Estimated by a model fitted to DFT

- baddeleyite (ZrO2), boron replacing a zirconium atom next to substitutional gallium on the zirconium sublattice: surrogate HSE06 neutral complex dissociation energy 1.34 eV
- wurtzite ZnO, nearest-neighbour pair of Cl on the O sublattice and the Cu interstitial: ML-HSE06 binding energy of the +3 complex -1.02 eV